Surrogate-model predictions for possibly hypothetical materials (not calculations):

Cs₆K₄I₅N₁₅ (#127)
functional: ML-r2SCAN and r2SCAN+rVV10
low-frequency dielectric constant: 7

crystalline Ba₃V on amorphous Al₂O₃
functional: ML-r²SCAN
remark: a learned potential made the glass; this method failed a lab check
effective work function of the metal on the dielectric: 3.2 eV

V₃Si contact to InAlP₂ (110)
functional: ML-r²SCAN
interfacial energy per unit area (γ_int): 0.7 J m-2

Ca₂Al₂Hf₂O₉ (#60), O-site Cl (Cl_O)
functional: ML-HSE
remark: further charges may be stable
(0/+) CTL above the VBM: 5.6 eV

Ba₂Cd₂HfSe₅ (#12)
functional: ML-r2SCAN+rVV10
effective mass of electrons: 0.6 m_e

amorphous Mo39Y38Ti16Ta7 oxide
functional: ML-r2SCAN with HSE06's shift
remark: a learned potential made the glass; this method failed a lab check
estimated Tauc optical gap: 4.1 eV

chalcopyrite magnesium germanium diarsenide, (110)-oriented surface
functional: ML-RPBE
ΔE_H (RPBE): 0.1 eV

Sr₂ReSnPoGeTe₅ (#15), (010)-oriented surface
functional: ML-r2SCAN+rVV10
valence band maximum below the vacuum level: 4.4 eV

La2SiC (Cmcm)
functional: ML-HSE
ΔEf: -0.4 eV per atom

cubic SrCl₂ (110)/cubic AlP (111)A
functional: ML-r2SCAN+rVV10 with HSE06 band edges
Ev(SrCl₂) - Ev(AlP): -3.3 eV

elemental ruthenium (#194), Zr in dilute solid solution
functional: ML-r²SCAN
enthalpy of solution from the pure element: -0.3 eV

Ni₃Al contact to GaN (0001)
functional: ML-r2SCAN with HSE06 band edges
remark: this method failed a lab check
Ec − EF at the interface: 1.5 eV

Fddd TiGe2(111) on Fd-3m Bi2Sn2O7(110)
functional: ML-r2SCAN+rVV10
remark: this method failed a lab check
separation work: 0.9 J m-2

ML GeS on a Pt (111) electrode
functional: ML-r2SCAN+rVV10 with HSE06 band edges
remark: this method failed a lab check
Ec − EF at the interface: 1.2 eV

C2/m MgMoO4(010) on F-43m GaAs(110)
functional: ML-r2SCAN+rVV10 with HSE06 band edges
Ev(MgMoO₄) - Ev(GaAs): -3.6 eV

AlSnF₇ (#63)
functional: ML-optB86b-vdW
ΔEf: -3.0 eV per atom